TmY15O24 in C2, 300 K by ML-DFT-r2SCAN => lattice thermal conductivity along the c axis 11.0 W m⁻¹ K⁻¹
ZrZnAs3Au3F24 in P-1, 300 K by ML-DFT-r2SCAN => lattice thermal conductivity along the c axis 0.70 W m⁻¹ K⁻¹